## cubic Ti4O3As (space group Pm-3m), (O_As + As_O) defect complex, charge: 0
ML-DFT-r2SCAN results
energy to exchange two nearby atoms: 2.85 eV

## triclinic Dy3Mg2Tc3Au4Cl3O15 (space group P-1), (Cl_O + O_Cl) defect complex, charge: 0
ML-DFT-r2SCAN results
energy to exchange two nearby atoms: 2.72 eV

## rhombohedral Ta14AuTe2 (space group R-3), (Au_Ta + Ta_Au) defect complex, charge: 0
ML-DFT-r2SCAN results
energy to exchange two nearby atoms: 0.00 eV

## tetragonal Sc4SnAg3 (space group P4/mmm), (Ag_Sn + Sn_Ag) defect complex, charge: 0
ML-DFT-r2SCAN results
energy to exchange two nearby atoms: 0.15 eV

## monoclinic Ti2Ta2C3 (space group C2/m), (Ti_Ta + Ta_Ti) defect complex, charge: 0
ML-DFT-r2SCAN results
energy to exchange two nearby atoms: 0.17 eV

## monoclinic Mn2BiScO6 (space group P21/c), (Bi_Sc + Sc_Bi) defect complex, charge: 0
ML-DFT-r2SCAN results
energy to exchange two nearby atoms: 1.05 eV

## tetragonal Sn6Sb3Mo2Au4 (space group P4mm), (Sb_Au + Au_Sb) defect complex, charge: 0
ML-DFT-r2SCAN results
energy to exchange two nearby atoms: 0.88 eV

## orthorhombic Ge2MgSnS4 (space group Pmn21), (Ge_Mg + Mg_Ge) defect complex, charge: 0
ML-DFT-r2SCAN results
energy to exchange two nearby atoms: 0.50 eV